Machine-learning estimates, not calculations

a R-3m PdCoO2(0001)/Pbca PdSe2(001) stack was studied in ML-predicted r2SCAN+rVV10 (remark: this method failed a lab check: work of separation), where its ideal work of separation equals 2.48 J/m^2.